According to ML-r2SCAN, the (401) surface of Sc5TiC4 (C2/m) has a surface energy per unit area of 1.43 J m-2.
At the ML-r²SCAN+rVV10 with HSE06 band edges level, I4/mcm Co2B(110) on Pnma SnS(100) (remark: this method failed a lab check) shows an n-type SBH of 0.33 eV.
According to ML-HSE06, Hg2GeTe4 (Pnma, #62) (remark: without LO-TO splitting) has a top zone-centre optical mode of 232 cm-1.
At the ML-r²SCAN+rVV10 level, CaBeO2 (I-42d) shows a bulk modulus B0 of 140 GPa.
At the ML model of a learned potential level, amorphous Y0.37Si0.33Mg0.3O1.08N0.29 shows a mass density ρm of 3.89 g cm⁻³.
According to an ML model of the study of a defect (r²SCAN, against HSE06's band edges, with one trapped carrier's self-interaction removed), an I(i) center in Mn3Fe2Si3RuO15 (F222, #22) (remark: further charges may be stable) has a ΔHf of the defect at EF = E_VBM + Eg/2 in its most favorable growth limit of 5.47 eV.
According to ML-HSE06, Se4As3 (I-43d, #220) has an estimated Eg of 0.00 eV.
According to ML-r2SCAN, YCuS2 (P2_1/c, #14) has an ε(0) of 16.9.
According to ML-r2SCAN, Ca2MgSbAs (Cmc2_1, #36) has a clamped-ion permittivity ε∞ computed with the r2SCAN functional of 8.3.
At the ML-r2SCAN level, Rh31Sb (Pm-3m, #221) shows a ρ(300 K) of 12.5 uOhm cm.
According to ML-r²SCAN, quasi-harmonic to first order, Li2MgSn (P-43m, #215) has a direction-averaged linear expansion coefficient αL(300 K) computed with the r2SCAN functional of 27.2 ppm/°C.
According to ML-r2SCAN, Ti8B16H (P3m1) has a formation energy per atom of -1.00 eV per atom.
At the ML-r2SCAN level, LuGeTaO6 (P4_2nm, #102) shows a hole effective mass mh* of 2.05 m_0.
At the ML-r²SCAN+rVV10 with HSE06 band edges level, I4/mmm OsAl2(001) with a C2/m HgCdO2(100) overlayer shows a ΔEv (HgCdO2 relative to OsAl2) of -1.33 eV.
According to ML-r²SCAN+U+rVV10, GaBa2O6 (Immm) has a hole effective mass mh* of 3.8 m_0.
At the ML-PBEsol level, V3Cu (Fddd) shows an estimated Eg of 0.00 eV.
At the ML-r²SCAN+rVV10 level, Cm InGa3N4(010) [wurtzite (11-20)] covered by F-43m TiPtGe(100) (remark: this method failed a lab check) shows a work of separation of 2.34 J m-2.
At the ML-r²SCAN with HSE06 band edges level, a C(N) center in Li3BN2 (P2_1/c, #14) (remark: further charges may be stable) shows a (+/0) defect level above the top of the valence band of 0.71 eV.
According to ML-r²SCANh, Ca3MoO5 (P2_1/c, #14) has an ε(0) of 17.7.
At the ML-r²SCAN and r²SCAN+rVV10 level, YNbO4 (I4/mmm) shows an ε(0) of 15.6.
According to ML-HSE06, a (021)-oriented surface of C3H9O3NS (Cm, #8) (from the bulk band edges) has an IP of 6.98 eV.
According to ML-r2SCAN, Cs3Sr21TlBi9Sb7 (Cmm2, #35) has a bulk modulus B0 of 26.1 GPa.
According to ML-r²SCAN with hybrid band edges, a-Hf0.5Zr0.5O1.45N0.36 on top of 4H-SiC (remark: a learned potential made the glass; this method failed a lab check) has a conduction-band offset ΔEc (barrier for electrons) of 0.05 eV.
According to ML-r²SCAN with HSE06 band edges, a V(Ge) center in ZnGeO3 (R3c, #161) (remark: further charges may be stable) has a (+/0) defect level above the top of the valence band of 1.33 eV.
According to ML-r²SCAN+rVV10, C19H16N2O2 (P-1, #2) has a hole effective mass mh* of 9.2 m_0.
At the ML-r2SCAN level, Na2CaZn2O4 (C2/m) shows an effective mass of electrons of 0.38 m_0.
According to ML-r²SCAN+rVV10 with HSE06 band edges, I4/mcm Hf2Ge(101) on F-43m BeS(110) (remark: this method failed a lab check) has an n-type SBH of 1.34 eV.
At the ML-r2SCAN level, a (011)-oriented surface of ReP (Pnma, #62) shows a work function of 5.16 eV.
According to ML-r²SCANh, Zn5Si3HgGe3Sb12 (I-4, #82) has a high-frequency dielectric constant of 15.3.
According to ML-r²SCAN+rVV10, single-layer MoSe2 supported on Y(0001) has an unrelaxed work of separation W_sep of 2.04 J m-2.
At the ML-r2SCAN level, a (010)-oriented surface of La8Ga2Al (Immm, #71) shows a work function of 2.85 eV.
According to ML-r2SCAN, Sc4RuRh2Al (R-3m, #166) has a formation energy per atom of -0.82 eV per atom.